Properties predicted by machine learning for materials that may not exist (not first-principles results):

With ML-r2SCAN with hybrid band edges, we obtain for an a-Y0.8Nb0.2O1.63Cl0.18/GaN gate stack (remark: a learned potential made the glass; this method failed a lab check) a conduction band offset of Y0.8Nb0.2O1.63Cl0.18 with respect to GaN of 1.3 eV. Calculations on an a-Sc0.8Hf0.2O1.37N0.15/GaN gate stack with ML-r2SCAN with hybrid band edges (remark: a learned potential made the glass; this method failed a lab check) yield a conduction band offset of Sc0.8Hf0.2O1.37N0.15 with respect to GaN of 1.5 eV.